crystal, symmetry, system, theory, remark, result
CaMg5O6, C2/m, "magnesium vacancy, in the growth environment that most promotes this defect", ML-r²SCAN with HSE06 band edges, further charges may be stable, formation energy with Fermi level in mid gap -0.05 eV
P6_3/mmc ruthenium(10-10)/I4/mmm barium orthostannate (001), -, -, ML-r²SCAN+rVV10 with HSE06 band edges, this method failed a lab check, electron barrier 0.92 eV
LaY2Au3, Cmmm, -, ML-r2SCAN, -, resistivity at 300 K 36.1 μΩ cm
In0.25Ga0.75As0.75Sb0.25/In0.6875Al0.25Ga0.0625As0.5P0.5 on InAs(001), -, -, ML-HSE06 + SOC, this method failed a lab check, hole barrier from the first layer into the second 0.50 eV